Calculated results with some random noise added

monoclinic HfO2 (P21/c), Sc on Hf's site next to Sc on Hf's site
functional: approximate HSE06 hybrid DFT
binding energy (positive if they attract) (between neutral defects): 0.53 eV

wurtzite aluminum nitride, complex of a Hf dopant on an Al site and a Ca dopant on an Al site
functional: approximate HSE06 hybrid DFT
transition level below conduction band (+1/0): 5.5 eV

zincblende boron arsenide (F-43m, No. 216), interstitial P diffusion, charge state +1
functional: approximate r2SCAN meta-GGA
migration barrier (in all three dimensions): 1.36 eV

baddeleyite (zirconium dioxide), complex of an O vacancy and a Nb dopant on a Zr site
functional: approximate HSE06 hybrid DFT
transition level above valence band (-2/-3): 5.06 eV